Task: estimate the ML-r²SCAN result for RbNaMo3O10 [Pnma].
Answer: bulk modulus (K) 34 GPa

Task: estimate the ML-r²SCAN result for LaAm4N5 [I4/m, no. 87].
Answer: bulk modulus (K) 134 GPa

Q: What does ML-r2SCAN+rVV10 give for Se2O3F2 [P-62m, no. 189]?
A: The bulk modulus (K) is 21 GPa.

Q: What does ML-r2SCAN+rVV10 give for Sn2Te2As2S7 [Pnma, no. 62]?
A: The bulk modulus (K) is 16 GPa.

Task: estimate the ML-r²SCAN result for Ca2LaRuO6 [Pc, no. 7].
Answer: bulk modulus (K) 140 GPa

Q: What does ML-r²SCAN give for barium triselenide [Pc, no. 7]?
A: The bulk modulus (K) is 25 GPa.

Q: What does ML-r²SCAN give for ordered Ge0.75Sn0.25 [P4/mbm, no. 127]?
A: The bulk modulus (K) is 60 GPa.

Q: What does ML-r2SCAN+U give for LiAg4PdF14 [P-3m1, no. 164]?
A: The bulk modulus (K) is 71 GPa.

Task: estimate the ML-r²SCAN result for MgFePtIn [F-43m, no. 216].
Answer: bulk modulus (K) 113 GPa

Task: estimate the ML-r²SCAN result for SrRhMn [Imma].
Answer: bulk modulus (K) 73 GPa

Task: estimate the ML-r²SCAN result for La3V4P4F2 [P4mm, no. 99].
Answer: bulk modulus (K) 88 GPa

Q: What does ML-r²SCAN give for ScMnPo4 [Pbam]?
A: The bulk modulus (K) is 29 GPa.

Q: What does ML-r²SCAN give for Mg5CuZn4 [P4/mmm, no. 123]?
A: The bulk modulus (K) is 60 GPa.

Task: estimate the ML-r²SCAN result for Ta2CrAl3 [R-3m].
Answer: bulk modulus (K) 158 GPa

Task: estimate the ML-r2SCAN+rVV10 result for Sr2Mg2As3 [C2/m, no. 12].
Answer: bulk modulus (K) 49 GPa

Q: What does ML-r²SCAN give for Sr2Rh3ZnGa4 [P-4m2, no. 115]?
A: The bulk modulus (K) is 92 GPa.

Task: estimate the ML-r2SCAN+rVV10 result for La2SiTe [P63/mmc, no. 194].
Answer: bulk modulus (K) 57 GPa

Task: estimate the ML-r2SCAN+rVV10 result for Nb2VSe6 [C2/m].
Answer: bulk modulus (K) 29 GPa

Task: estimate the ML-r2SCAN+rVV10 result for Te2ZnF12 [P-1, no. 2].
Answer: bulk modulus (K) 19 GPa

Task: estimate the ML-r²SCAN result for La2CuZnAs2O2 [P-4m2].
Answer: bulk modulus (K) 74 GPa

Task: estimate the ML-r2SCAN+U result for Mn2CuNi2O6 [R-3m, no. 166].
Answer: bulk modulus (K) 168 GPa

Task: estimate the ML-r²SCAN result for SnZrAu4 [P4/mmm, no. 123].
Answer: bulk modulus (K) 127 GPa

Task: estimate the ML-r²SCAN result for silver bismuth diselenide [Fd-3m, no. 227].
Answer: bulk modulus (K) 64 GPa

Task: estimate the ML-r²SCAN result for BaBe2FeH8 [Fdd2, no. 43].
Answer: bulk modulus (K) 46 GPa